Rough figures, taken from calculations and perturbed at random

rhombohedral LaAlO$_3$, diffusion of interstitial hafnium, q = +2, unpaired electrons: 2; approximate r²SCAN (remark: In HSE06 the form with 0 unpaired electrons is 0.05 eV lower, and its own barrier is 2.66 eV); migration barrier for 3D percolation: 2.5 eV
β-Si$_3$N$_4$, diffusion of interstitial antimony, q = +1; approximate r²SCAN; ΔE$_m$ ([0 0 1] direction): 0.67 eV
MgO, diffusion of interstitial iron, q = 0, unpaired electrons: 2; approximate HSE; migration barrier for 3D percolation: 0.04 eV
hexagonal La$_2$O$_3$, chlorine–vacancy pair moving on the oxygen sublattice, q = +3; approximate r²SCAN (remark: The guest and the vacancy have formal charges of one sign, so they may repel, and be kept together only by the definition; In r2SCAN a form with the empty site further from the guest, or the host further rearranged, lies up to 0.2 eV below the lowest compact form); (0 0 1) in-plane migration barrier: 1.1 eV